Estimates, from a fitted model

For each compound: ML-estimated melting temperature [K]; ML-estimated mean atomic volume [Å³/atom]
CaNi2Si8: 1286 15.5
Cs5TcNF12: 645 21
Pm-3m SrPd3: 1585 18.2
SbSe: 886 27
Rb3TbI6: 933 48
CaNiBr4: 913 28
V3Bi2O2: 1404 16.2
CuC14I16Se2N2F12: 445 25